Estimated by a model fitted to DFT

formula; theory; remark; work of separation W_sep [J m⁻²]
VTc(110) grown on La2O2S(01-11); surrogate r2SCAN+rVV10; this method failed a lab check: work of separation; 1.6
Ni3Sn4(20-1) grown on bcc W(100); surrogate r2SCAN+rVV10; -; 3.9
LaSn3(100) grown on trigonal SiO2(01-11); surrogate r2SCAN+rVV10; this method failed a lab check: work of separation; 1.6
Cr3C(010) grown on MgH2(101); surrogate r2SCAN+rVV10; this method failed a lab check: work of separation; 2.8
Hf(0001) grown on IrGe(011); surrogate r2SCAN+rVV10; -; 4.3
NbPd3(001) grown on trigonal Si3N4(10-10); surrogate r2SCAN+rVV10; this method failed a lab check: work of separation; 3.1
Pm-3m TaIr3(110) on Pm-3m Pd3Sn(111); surrogate r2SCAN+rVV10; -; 3.7
Nb(110) grown on BaCl2(001); surrogate r2SCAN+rVV10; this method failed a lab check: work of separation; 0.7
C2/c Pd5B2(100) on Pnma LaRhO3(110); surrogate r2SCAN+rVV10; this method failed a lab check: work of separation; 2.4
MgCl2(0001) grown on BaGeF6(11-20); surrogate r2SCAN+rVV10; -; 0.2
Pt(100) grown on KMgH3(110); surrogate r2SCAN+rVV10; this method failed a lab check: work of separation; 2.5
Im-3m Mo(111) on P-6m2 GaSe(0001); surrogate r2SCAN+rVV10; this method failed a lab check: work of separation; 1.2
RbErO2(0001) grown on cubic CsPbBr3(100); surrogate r2SCAN+rVV10; -; 0.3
K3OI(110) grown on GaF3(01-12); surrogate r2SCAN+rVV10; -; 0.6
Zr2Se(110) grown on TiSi(001); surrogate r2SCAN+rVV10; -; 3.3
ThRh3(111) grown on NiB(010); surrogate r2SCAN+rVV10; -; 3.3